Estimated by a model fitted to DFT

{"formula": "Fm-3m CdF2(111) on Pa-3 MgSe2(100)", "xc": "surrogate r²SCAN+rVV10", "work of separation [J/m^2]": 0.8}
{"formula": "R3c Ag3AsSe3(11-20) on Imma Zn2SnO4(100) [spinel (110)]", "xc": "surrogate r²SCAN+rVV10", "work of separation [J/m^2]": 0.9}